Values estimated by a neural network for possibly hypothetical materials

We ran ML-r²SCAN on the Ca-Sr-Co compound CaSr₂Co₉ in R-3m, No. 166 and found that its plasma frequency is 3.16 eV.
When Sr₈SiGe₃Pt₈ in Pmm2, No. 25 is calculated with ML-r²SCAN, the plasma frequency is 2.79 eV.
We ran ML-r2SCAN with HSE06 band edges on an Ir antisite on the Li site in Li₃IrO₃ (lithium iridium oxide) in I-43m, No. 217 (remark: further charges may be stable) and found that its transition level above valence band (+1/0) is 1.34 eV.
We ran ML-r2SCAN+rVV10 with HSE06 band edges on Ti(0001)/KTaO₃(110) and found that its electron barrier is -0.36 eV.
When amorphous Zn51Ga39In10 oxide is calculated with ML-r2SCAN+rVV10 (remark: a learned potential made the glass), the Young's modulus is 98 GPa.
When Tl vacancy in CsTlPbF6 in P312 is calculated with ML-DD-RSH-CAM (remark: further charges may be stable), the transition level above valence band (0/-1) is 3.35 eV.
We ran ML-r²SCAN on SnZr on amorphous Al2O3 (remark: a learned potential made the glass; this method failed a lab check) and found that its effective work function is 3.98 eV.
We ran ML-r2SCAN+rVV10 on Re(0001) on ReB2(11−20) (rhenium diboride structure) (remark: this method failed a lab check) and found that its work of separation is 5.57 J/m².
We ran ML-r2SCAN+rVV10 on AgMg(110) on N-ended Ti3AlN(111) (antiperovskite structure) (remark: this method failed a lab check) and found that its work of separation is 2.18 J/m².
We ran an ML model of the study of a defect (r2SCAN, against HSE06's band edges) on substitutional Al on the Si site in MoSi₂O₇ in Ima2, No. 46 (remark: further charges may be stable) and found that its defect's formation energy in mid-gap, under the growth that favours it is 1.49 eV.
We ran ML-r²SCAN on the (221) surface of LuGe2 in Cmcm and found that its surface energy is 1.00 J/m².
We ran ML-r²SCAN on the Np-Ti-Ga compound NpTi₂Ga₄ in I4/mmm, No. 139 and found that its estimated band gap is 0.00 eV.
When a (101)-oriented surface of V-Ni-Al compound VNi₂Al₃ in P4/mmm, No. 123 is calculated with ML-r²SCAN, the adsorption energy of CO by r2SCAN is -2.05 eV.
When Ni(111)/zinc blende-type SiC(110) is calculated with ML-r2SCAN+rVV10 with HSE06 band edges, the electron barrier is 0.69 eV.
When 1L α-In₂Se₃ (octahedral In down)/TiC(100) is calculated with ML-r2SCAN+rVV10 with HSE06 band edges (remark: this method failed a lab check), the electron barrier is -0.37 eV.
We ran ML-r²SCAN on melt-quenched amorphous Hf₀.₄₉Si₀.₄₂Zr₀.₀₉O₁.₈N₀.₁₄ (remark: a learned potential made the glass) and found that its static dielectric constant is 11.8.